Calculated results with some random noise added

Q: What does approximate HSE06 hybrid DFT give for In interstitial migration in hexagonal moly disulfide [No. 194] (bulk 2H, charge state +1) (remark: r2SCAN's barrier changed by -0.25 eV from the smaller supercell to the larger, so it may not be converged in the cell's size)?
A: The migration energy for two-dimensional diffusion in the (0 0 1) plane is 1.12 eV.

Q: What does approximate r2SCAN meta-GGA give for vanadium migration by the interstitial mechanism in WS2 [P63/mmc] (bulk 2H, charge +2, unpaired electrons: 3) (remark: r2SCAN's barrier changed by -0.15 eV from the smaller supercell to the larger, so it may not be converged in the cell's size)?
A: The migration energy for two-dimensional diffusion in the (0 0 1) plane is 0.96 eV.